Estimated by a model fitted to DFT

Formula & Theory & Remark & Work of separation [J/m²] \\
\hline
TiRe(100) deposited on Pd2Ge(10-10) & surrogate r2SCAN+rVV10 & - & 4.2 \\
Nb3Pt(110) deposited on rhombohedral GeTe(11-20) & surrogate r2SCAN+rVV10 & this method failed a lab check: work of separation & 3.2 \\